Estimated by a model fitted to DFT

- diamond (C), Ge substitutional adjacent to a Na interstitial defect: ML-estimated HSE06 binding energy (positive if they attract) (Ge_C(0) + Na_i(+1) → Ge_C–Na_i(+1)) -0.12 eV
- beta-Si3N4, B incorporated on the Si sublattice adjacent to Ba incorporated on the Si sublattice: ML-predicted HSE06 binding energy (positive if they attract) (B_Si(0) + Ba_Si(+1) → B_Si–Ba_Si(+1)) 1.83 eV